Machine-learning estimates, not calculations

surrogate HSE run on wurtzite GaN, silver-cadmium pair (Ag_Ga–Cd_Ga) finished: binding energy for (Ag_Ga-Cd_Ga)^{-2} from Ag_Ga^{-1} + Cd_Ga^{-1} (positive means attraction) = -0.23 eV
ML-predicted r²SCAN run on fluorite-type CoSi2, cobalt-vacancy-assisted migration of cobalt-site iron finished: migration barrier = 2.58 eV
surrogate HSE run on fluorite-type CaF2, K_i diffusion, q = +1 finished: migration barrier = 1.94 eV
ML-r²SCAN run on bulk 2H-MoS2, P_i diffusion, q = +5 finished: migration barrier = 1.74 eV